ML-r2SCAN meta-GGA predicts that Au6 Cu1 S2 in C2/m has an interband ε2 (0.75 eV) of 13.9.

ML-r2SCAN meta-GGA predicts that Co2 O3 Ru2 Zr9 in I4̄m2 has an interband ε2 (0.75 eV) of 47.9.

ML-r²SCAN+rVV10 gives Y2CuSb4 in P4/nmm an interband ε2 (0.75 eV) of 27.7.

ML-r2SCAN meta-GGA gives Ba1 Co1 Si3 Ti1 Zn2 in P4/mmm an interband ε2 (0.75 eV) of 29.7.